Machine-learning estimates, not calculations

1. ThRh$_{3}$(111)/PdTe(10-10) interface: ML-estimated r2SCAN+rVV10 ideal work of separation (W$_{sep}$) 2.48 J/m²
2. Pm-3m MgAu(110) on Pm-3m Ca3SnO(100): ML-estimated r2SCAN+rVV10 (remark: this method failed a lab check: work of separation) ideal work of separation (W$_{sep}$) 1.07 J/m²
3. Cu$_{6}$Sn$_{5}$(110)/Ge(100) interface: ML-estimated r2SCAN+rVV10 (remark: this method failed a lab check: work of separation) ideal work of separation (W$_{sep}$) 1.52 J/m²
4. Cu$_{3}$Au(110)/Sr$_{2}$Ru$_{3}$O$_{10}$(10-1) interface: ML-estimated r2SCAN+rVV10 ideal work of separation (W$_{sep}$) 2.16 J/m²
5. Cr(110)/ZrH$_{2}$(101) interface: ML-estimated r2SCAN+rVV10 ideal work of separation (W$_{sep}$) 2.79 J/m²
6. Pt$_{6}$Si$_{5}$(001)/AlGaN$_{2}$(010) [wurtzite (10-10)] interface: ML-estimated r2SCAN+rVV10 (remark: this method failed a lab check: work of separation) ideal work of separation (W$_{sep}$) 2.18 J/m²
7. TaO$_{2}$(110)/TmAu(100) interface: ML-estimated r2SCAN+rVV10 ideal work of separation (W$_{sep}$) 2.86 J/m²
8. P63/mmc Tm(10-11) on P-3m1 CaZn2As2(0001): ML-estimated r2SCAN+rVV10 (remark: this method failed a lab check: work of separation) ideal work of separation (W$_{sep}$) 2.24 J/m²
9. CuAu(101)/MgO(100) interface: ML-estimated r2SCAN+rVV10 (remark: this method failed a lab check: work of separation) ideal work of separation (W$_{sep}$) 0.82 J/m²
10. ZrC(100)/VIr$_{3}$(100) interface: ML-estimated r2SCAN+rVV10 ideal work of separation (W$_{sep}$) 3.94 J/m²
11. Zr(0001) on Al-ended Ti2AlC(0001) (211 MAX structure): ML-estimated r2SCAN+rVV10 (remark: this method has passed no lab check, and failed one on pairs that react) separation work 3.38 J/m²
12. TaN(11-20) [P-62m]/TbAs(100) interface: ML-estimated r2SCAN+rVV10 ideal work of separation (W$_{sep}$) 1.35 J/m²
13. I41md NbP(001) on Fm-3m NbC(100): ML-estimated r2SCAN+rVV10 ideal work of separation (W$_{sep}$) 3.14 J/m²
14. P6/mmm TaB2(10-11) on P-6m2 WN(10-10): ML-estimated r2SCAN+rVV10 ideal work of separation (W$_{sep}$) 1.8 J/m²
15. P4/mmm CoPt(101) on P2/c InTaO4(010): ML-estimated r2SCAN+rVV10 (remark: this method failed a lab check: work of separation) ideal work of separation (W$_{sep}$) 1.4 J/m²
16. tetragonal GeO$_{2}$(110)/BiCuS$_{2}$(001) interface: ML-estimated r2SCAN+rVV10 ideal work of separation (W$_{sep}$) 0.71 J/m²
17. Pd$_{3}$Sn(111)/hexagonal Co(0001) interface: ML-estimated r2SCAN+rVV10 ideal work of separation (W$_{sep}$) 3.17 J/m²
18. Cd(0001) on PdSi(011) (MnP structure): ML-estimated r2SCAN+rVV10 (remark: this method has passed no lab check, and failed one on pairs that react) separation work 1.58 J/m²
19. P-3m1 ThCu2P2(10-11) on Pmc21 AlInN2(100) [wurtzite (11-20)]: ML-estimated r2SCAN+rVV10 ideal work of separation (W$_{sep}$) 1.62 J/m²
20. AgInSe$_{2}$(103)/MgO$_{2}$H$_{2}$(0001) interface: ML-estimated r2SCAN+rVV10 ideal work of separation (W$_{sep}$) 0.23 J/m²
21. Ca$_{3}$WO$_{6}$(001)/AlInAs$_{2}$(112) [zincblende (110)] interface: ML-estimated r2SCAN+rVV10 ideal work of separation (W$_{sep}$) 1.19 J/m²
22. Ta$_{3}$Al$_{2}$C(110)/Nb$_{3}$Al$_{2}$C(110) interface: ML-estimated r2SCAN+rVV10 ideal work of separation (W$_{sep}$) 6.04 J/m²
23. Ni$_{3}$C(10-14)/V$_{3}$Si(100) interface: ML-estimated r2SCAN+rVV10 ideal work of separation (W$_{sep}$) 4.63 J/m²
24. SrMg(100)/YSi(010) interface: ML-estimated r2SCAN+rVV10 ideal work of separation (W$_{sep}$) 1.52 J/m²
25. YMg(110)/Si(110) interface: ML-estimated r2SCAN+rVV10 (remark: this method failed a lab check: work of separation) ideal work of separation (W$_{sep}$) 3.1 J/m²
26. Yb(100)/RbO(011) interface: ML-estimated r2SCAN+rVV10 (remark: this method failed a lab check: work of separation) ideal work of separation (W$_{sep}$) 0.37 J/m²
27. tetragonal MoO$_{2}$(100)/AlNbO$_{4}$(20-1) interface: ML-estimated r2SCAN+rVV10 (remark: this method failed a lab check: work of separation) ideal work of separation (W$_{sep}$) 0.84 J/m²
28. C2/c GdNbO4(110) on P-3m1 Pr2O2S(01-11): ML-estimated r2SCAN+rVV10 ideal work of separation (W$_{sep}$) 1.12 J/m²
29. AcH$_{2}$(110)/cubic CdSe(100) interface: ML-estimated r2SCAN+rVV10 (remark: this method failed a lab check: work of separation) ideal work of separation (W$_{sep}$) 1.45 J/m²
30. P63/mmc Tm(10-11) on P-6m2 LiPd(10-11): ML-estimated r2SCAN+rVV10 ideal work of separation (W$_{sep}$) 2.52 J/m²
31. δ-NbN(100)/PrOBr(001) interface: ML-estimated r2SCAN+rVV10 (remark: this method failed a lab check: work of separation) ideal work of separation (W$_{sep}$) 0.42 J/m²
32. Pm-3m ScAl3(111) on P-4m2 AlInP2(100) [zincblende (110)]: ML-estimated r2SCAN+rVV10 (remark: this method failed a lab check: work of separation) ideal work of separation (W$_{sep}$) 1.49 J/m²